Machine-learning estimates, not calculations

* Ca3VN3(010) [Cmcm]/MgMoN2(0001) [P6_3/mmc] interface: ML-r2SCAN+rVV10 work of separation W_sep 1.58 J/m²
* MnPt(001) [P4/mmm]/ZrO2(001) [P4_2/nmc] interface: ML-r2SCAN+rVV10 (remark: this method failed a lab check: work of separation) work of separation W_sep 1.7 J/m²
* AlInAs2(100) [P-4m2] [zincblende (110)]/Pr2O2Te(103) [I4/mmm] interface: ML-r2SCAN+rVV10 work of separation W_sep 0.91 J/m²
* Ni2B(101) [I4/mcm]/Ca2SiO4(100) [Pnma] interface: ML-r2SCAN+rVV10 (remark: this method failed a lab check: work of separation) work of separation W_sep 1.37 J/m²
* Sb2S3(101) [Pnma]/ZnS(110) [F-43m] interface: ML-r2SCAN+rVV10 work of separation W_sep 0.29 J/m²
* La(001)–SrF2(110) interface: ML-r2SCAN+rVV10 (remark: this method failed a lab check: a work of adhesion's change between two substrates) work of separation W_sep 0.72 J/m²
* Rh2S3(010) [Pbcn]/Sr2NBr(10-14) [R-3m] interface: ML-r2SCAN+rVV10 work of separation W_sep 1.39 J/m²
* FeSe2(101) [Pnnm]/LaCuO2(01-12) [R-3m] interface: ML-r2SCAN+rVV10 work of separation W_sep 0.58 J/m²
* LaRhO3(110) [Pnma]/SnO2(101) [P4_2/mnm] interface: ML-r2SCAN+rVV10 work of separation W_sep 1.97 J/m²
* Ti5Se4(100) [I4/m]/Ti2C(110) [Fd-3m] interface: ML-r2SCAN+rVV10 work of separation W_sep 2.03 J/m²
* Cmce KO(010) on I4/mmm Na4OI2(001): ML-r2SCAN+rVV10 work of separation W_sep 0.37 J/m²
* Pnma PtSi(100) on P63/mmc Co(10-10): ML-r2SCAN+rVV10 work of separation W_sep 3.46 J/m²